* a-Ge4Si7S28W61: ML-r2SCAN with HSE06's shift (remark: a learned potential made the glass; this method failed a lab check) predicted E_Tauc 2.5 eV
* Zr(SiN2)2 in R-3: ML-r2SCAN+rVV10 shear modulus μ 70 GPa